According to ML-r2SCAN, SnTa on a HfO<sub>2</sub> substrate (remark: a learned potential made the glass; this method failed a lab check) has a metal gate effective work function of 4.37 eV.

At the ML-r2SCAN level, Mn<sub>3</sub>Co on a HfO<sub>2</sub> substrate (remark: a learned potential made the glass; this method failed a lab check) shows a metal gate effective work function of 4.12 eV.